ML-r²SCAN gives the a-SiO<sub>2</sub>/a-HfO<sub>2</sub> heterostructure with a ternary oxide interlayer of 75 cation% Nb and 25 cation% Ta (remark: a learned potential made the glass; this method failed a lab check; the HfO2 is largely crystalline) a threshold-voltage change (ΔV<sub>TH</sub>) of -0.232 V.
ML-r²SCAN gives the a-SiO<sub>2</sub>/a-HfO<sub>2</sub> heterostructure with a ternary oxide interlayer of 50 cation% Ge and 50 cation% Dy (remark: a learned potential made the glass; this method failed a lab check; the HfO2 is largely crystalline) a threshold-voltage change (ΔV<sub>TH</sub>) of -0.198 V.
ML-r²SCAN gives the a-SiO<sub>2</sub>/a-HfO<sub>2</sub> heterostructure with a ternary oxide interlayer of 75 cation% Nd and 25 cation% La (remark: a learned potential made the glass; this method failed a lab check; the HfO2 is largely crystalline) a threshold-voltage change (ΔV<sub>TH</sub>) of -0.597 V.
ML-r²SCAN predicts that the a-SiO<sub>2</sub>/a-HfO<sub>2</sub> heterostructure with a ternary oxide interlayer of 75 cation% Lu and 25 cation% Sr (remark: a learned potential made the glass; this method failed a lab check; the HfO2 is largely crystalline) has a threshold-voltage change (ΔV<sub>TH</sub>) of -0.497 V.
ML-r²SCAN gives the a-SiO<sub>2</sub>/a-HfO<sub>2</sub> heterostructure with a ternary oxide interlayer of 50 cation% Dy and 50 cation% Ce (remark: a learned potential made the glass; this method failed a lab check; the HfO2 is largely crystalline) a threshold-voltage change (ΔV<sub>TH</sub>) of -0.445 V.
ML-r²SCAN gives the a-SiO<sub>2</sub>/a-HfO<sub>2</sub> heterostructure with a ternary oxide interlayer of 75 cation% La and 25 cation% Sc (remark: a learned potential made the glass; this method failed a lab check; the HfO2 is largely crystalline) a threshold-voltage change (ΔV<sub>TH</sub>) of -0.540 V.
ML-r²SCAN gives amorphous SiO2/HfO2 with an oxide layer of 75% Nb and 25% Ce (remark: a learned potential made the glass; this method failed a lab check; the HfO2 is largely crystalline) a threshold-voltage change (ΔV<sub>TH</sub>) of -0.384 V.
ML-r²SCAN predicts that amorphous SiO2/HfO2 with an oxide layer of 75% Al and 25% Na (remark: a learned potential made the glass; this method failed a lab check; the HfO2 is largely crystalline) has a threshold-voltage change (ΔV<sub>TH</sub>) of -0.460 V.
ML-r²SCAN predicts that the a-SiO<sub>2</sub>/a-HfO<sub>2</sub> heterostructure with a ternary oxide interlayer of 75 cation% Zr and 25 cation% Ca (remark: a learned potential made the glass; this method failed a lab check; the HfO2 is largely crystalline) has a threshold-voltage change (ΔV<sub>TH</sub>) of -0.299 V.
ML-r²SCAN predicts that the a-SiO<sub>2</sub>/a-HfO<sub>2</sub> heterostructure with a ternary oxide interlayer of 75 cation% Ge and 25 cation% Ce (remark: a learned potential made the glass; this method failed a lab check; the HfO2 is largely crystalline) has a threshold-voltage change (ΔV<sub>TH</sub>) of -0.296 V.
ML-r²SCAN predicts that the a-SiO<sub>2</sub>/a-HfO<sub>2</sub> heterostructure with a ternary oxide interlayer of 50 cation% Bi and 50 cation% Ca (remark: a learned potential made the glass; this method failed a lab check; the HfO2 is largely crystalline) has a threshold-voltage change (ΔV<sub>TH</sub>) of -0.878 V.
ML-r²SCAN gives the a-SiO<sub>2</sub>/a-HfO<sub>2</sub> heterostructure with a ternary oxide interlayer of 75 cation% Pb and 25 cation% Nb (remark: a learned potential made the glass; this method failed a lab check; the HfO2 is largely crystalline) a threshold-voltage change (ΔV<sub>TH</sub>) of -0.725 V.
ML-r²SCAN gives the a-SiO<sub>2</sub>/a-HfO<sub>2</sub> heterostructure with a ternary oxide interlayer of 50 cation% Al and 50 cation% Ra (remark: a learned potential made the glass; this method failed a lab check; the HfO2 is largely crystalline) a threshold-voltage change (ΔV<sub>TH</sub>) of -0.607 V.
ML-r²SCAN gives the a-SiO<sub>2</sub>/a-HfO<sub>2</sub> heterostructure with a ternary oxide interlayer of 75 cation% Pr and 25 cation% Lu (remark: a learned potential made the glass; this method failed a lab check; the HfO2 is largely crystalline) a threshold-voltage change (ΔV<sub>TH</sub>) of -0.523 V.
ML-r²SCAN predicts that amorphous SiO2/HfO2 with an oxide layer of 75% Ti and 25% Pb (remark: a learned potential made the glass; this method failed a lab check; the HfO2 is largely crystalline) has a threshold-voltage change (ΔV<sub>TH</sub>) of -0.296 V.
ML-r²SCAN gives the a-SiO<sub>2</sub>/a-HfO<sub>2</sub> heterostructure with a ternary oxide interlayer of 75 cation% Zr and 25 cation% V (remark: a learned potential made the glass; this method failed a lab check; the HfO2 is largely crystalline) a threshold-voltage change (ΔV<sub>TH</sub>) of -0.144 V.
ML-r²SCAN predicts that amorphous SiO2/HfO2 with an oxide layer of 75% Ga and 25% Ag (remark: a learned potential made the glass; this method failed a lab check; the HfO2 is largely crystalline) has a threshold-voltage change (ΔV<sub>TH</sub>) of -0.334 V.
ML-r²SCAN predicts that the a-SiO<sub>2</sub>/a-HfO<sub>2</sub> heterostructure with a ternary oxide interlayer of 75 cation% W and 25 cation% In (remark: a learned potential made the glass; this method failed a lab check; the HfO2 is largely crystalline) has a threshold-voltage change (ΔV<sub>TH</sub>) of -0.209 V.
ML-r²SCAN gives the a-SiO<sub>2</sub>/tellurium oxide/a-HfO<sub>2</sub> heterostructure (remark: a learned potential made the glass; this method failed a lab check; the HfO2 is largely crystalline) a threshold-voltage change (ΔV<sub>TH</sub>) of -0.913 V.
ML-r²SCAN gives amorphous SiO2/HfO2 with an oxide layer of 75% Zr and 25% U (remark: a learned potential made the glass; this method failed a lab check; the HfO2 is largely crystalline) a threshold-voltage change (ΔV<sub>TH</sub>) of -0.145 V.
ML-r²SCAN gives the a-SiO<sub>2</sub>/a-HfO<sub>2</sub> heterostructure with a ternary oxide interlayer of 75 cation% Po and 25 cation% Pr (remark: a learned potential made the glass; this method failed a lab check; the HfO2 is largely crystalline) a threshold-voltage change (ΔV<sub>TH</sub>) of -0.804 V.
ML-r²SCAN predicts that amorphous SiO2/HfO2 with an oxide layer of 50% Ag and 50% In (remark: a learned potential made the glass; this method failed a lab check; the HfO2 is largely crystalline) has a threshold-voltage change (ΔV<sub>TH</sub>) of -0.675 V.
ML-r²SCAN predicts that the a-SiO<sub>2</sub>/a-HfO<sub>2</sub> heterostructure with a ternary oxide interlayer of 75 cation% Ge and 25 cation% Tc (remark: a learned potential made the glass; this method failed a lab check; the HfO2 is largely crystalline) has a threshold-voltage change (ΔV<sub>TH</sub>) of -0.177 V.